Approximate values: calculated results with some random noise added.

Density functional theory with approximate HSE06 puts the trap level Et − Ev (-/0) for a lanthanum substitutional on aluminum complexed with a magnesium substitutional on aluminum in sapphire (Al2O3) at 1.2 eV.
We consider S on O's site next to Sc on Hf's site in monoclinic HfO2 (P21/c) (remark: a level of S_O–Sc_Hf may be missing), for which the approximate HSE06 trap level Et − Ev (-/+) is 2.7 eV.
For a nitrogen substitutional on oxygen complexed with a sulfur substitutional on oxygen in low quartz (SiO2) (remark: the host may rearrange around N_O–S_O(+3); N_O–S_O(+3) may not be converged; the host may rearrange around N_O–S_O(+2)), the approximate HSE06 trap level Et − Ev (2+/3+) is 0.19 eV.
The trap level Et − Ev (2-/-) obtained with approximate HSE06 for a titanium substitutional on aluminum complexed with a zinc substitutional on aluminum in Al1 N1 (remark: at or just beyond a band edge in HSE06) is about 5.37 eV.
Note on a carbon substitutional on oxygen complexed with a fluorine substitutional on oxygen in monoclinic Ga2O3 (remark: C_O–F_O(+6) may not be converged; C_O–F_O(+5) may not be converged): trap level Et − Ev (5+/6+) with approximate HSE06 is about 0.5 eV.
With the approximate PBE0 functional, the trap level Et − Ev (3-/2-) for a zirconium substitutional on yttrium complexed with the yttrium vacancy in C-type Y2O3 (remark: at or just beyond a band edge in HSE06) works out to 5.97 eV.
For the trap level Et − Ev (2-/-) of C on Al's site next to Zn on Al's site in α-Al2O3 (R-3c), approximate r2SCAN yields about 5.08 eV.
With the approximate r2SCAN functional, the trap level Et − Ev (-/0) for a calcium substitutional on zirconium complexed with a magnesium substitutional on zirconium in monoclinic ZrO2 (P21/c, monoclinic) (remark: the host may rearrange around Ca_Zr–Mg_Zr(0); the host may rearrange around Ca_Zr–Mg_Zr(-1)) works out to 0.7 eV.
As for C on O's site next to W on Hf's site in HfZrO4 (Pc, an ordered alloy), the trap level Et − Ev (-/0) with approximate PBE0 comes out at about 4.5 eV.
Approximate r2SCAN | Al on Si's site next to C on Si's site in β-Si3N4 (P63/m) | trap level Et − Ev (2-/-) | about 3.74 eV
What does approximate HSE06 give for the trap level Et − Ev (0/+) of an indium substitutional on hafnium complexed with a tin substitutional on hafnium in baddeleyite-type HfO2 (remark: the host may rearrange around In_Hf–Sn_Hf(+1))? about 0.58 eV.
Result for a tin substitutional on gallium complexed with the arsenic vacancy in As1 Ga1 (remark: Sn_Ga–v_As can rearrange into a lower defect), approximate HSE06 level, trap level Et − Ev (0/2+): 0.56 eV.
The entry for a substitutional sulfur impurity complexed with a substitutional sulfur impurity in Si records the approximate HSE06 trap level Et − Ev (0/+) as about 0.5 eV.
The trap level Et − Ev (3+/4+) obtained with approximate HSE06 for an aluminum substitutional on zirconium complexed with a nitrogen substitutional on oxygen in monoclinic ZrO2 (P21/c, monoclinic) (remark: Al_Zr–N_O(+4) has rearranged away from the named sites) is 1.4 eV.
